Approximate values: calculated results with some random noise added.

Note on LaOCl on ZrSe2 (remark: this method failed a lab check: barrier for holes): band offset VBM(bottom layer) − VBM(top layer) with approximate r²SCAN+rVV10 with HSE06 band edges is 2.0 eV.
The value we adopt for the approximate r²SCAN+rVV10 with HSE06 band edges band offset VBM(bottom layer) − VBM(top layer) of Mo0.5W0.5Te2 on MoSe2 (remark: this method failed a lab check: barrier for holes) is about -1.1 eV.
The band offset VBM(bottom layer) − VBM(top layer) for LaOBr on MoSi2N4 (remark: this method failed a lab check: barrier for holes), according to approximate r²SCAN+rVV10 with HSE06 band edges, is 2.3 eV.
With exchange and correlation described by approximate r²SCAN+rVV10 with HSE06 band edges, the band offset VBM(bottom layer) − VBM(top layer) for the 2D heterostructure MoSTe/GaS (remark: this method failed a lab check: barrier for holes) is -2.0 eV.
The value we adopt for the approximate r²SCAN+rVV10 with HSE06 band edges band offset VBM(bottom layer) − VBM(top layer) of the 2D heterostructure PbI2/Bi2Te2Se (remark: this method failed a lab check: barrier for holes) is 1.80 eV.
The entry for the 2D heterostructure Sb2Te3/SnS2 (remark: unreliable, as it has next to no gap; this method failed a lab check: barrier for holes) records the approximate r²SCAN+rVV10 with HSE06 band edges band offset VBM(bottom layer) − VBM(top layer) as about -2.62 eV.
